Approximate values: calculated results with some random noise added.

For the conduction-band edge of GaS above that of PbFI of monolayer gallium(II) sulfide stacked on monolayer PbFI, approximate r2SCAN+rVV10 with HSE06 band edges yields about 0.63 eV.
As for P6/mmm YSi2(10-11) on I-42d CuGaSe2(110) (remark: this method failed a lab check: a barrier's change between two metals on one substrate), the p-SBH with approximate r2SCAN+rVV10 with HSE06 band edges comes out at 0.6 eV.
For zirconium in gold at 450 K, the free energy of solute segregation to grain boundaries at the approximate r²SCAN level of theory is about -0.35 eV.
The entry for a Σ11(113) molybdenum grain boundary containing an interstitial carbon impurity at site 2 records the approximate HSE06 (VASP, on a learned potential's structure, coarse mesh) segregation energy per defect as -2.09 eV.
The value we adopt for the approximate HSE (3+/+) transition level below the conduction band of the Sc_Si–Si_C pair in 4H-carborundum is 2.2 eV.
For Zn0.4375Mg0.5625Se0.4375Te0.5625/ZnTe on ZnTe(001), approximate HSE06+SOC gives the valence-band edge of Zn₀.₄₃₇₅Mg₀.₅₆₂₅Se₀.₄₃₇₅Te₀.₅₆₂₅ above that of ZnTe as about -0.6 eV.
Note on interfacial H_i in Si₀.₅Ge₀.₅/Si(001) (1.69 x 10^14 cm^-2) (remark: the alloy is an ordered stand-in): interfacial segregation energy relative to bulk Si₀.₅Ge₀.₅ with approximate HSE is -0.10 eV.
Modelling the N_O–Sn_Ga pair in monoclinic gallium sesquioxide with approximate r²SCAN, one finds that the (2+/+) double donor level above the valence band is -0.50 eV.
For the Y_Al–Zr_Al pair in corundum (aluminum(III) oxide), the association energy for neutral defects (positive = bound) expected from approximate HSE is about -0.2 eV.
